Estimated by a model fitted to DFT

hexagonal La2O3 (P-3m1), O on La's site next to interstitial H | surrogate DFT-HSE06 | E_bind for EF at the CBM (energy released on pairing): 0.19 eV
monoclinic hafnium oxide (#14), Li_{Hf}-Ba_{Hf} complex | ML-predicted DFT-HSE06 | E_bind for neutral pair from neutral constituents (energy released on pairing): 2.28 eV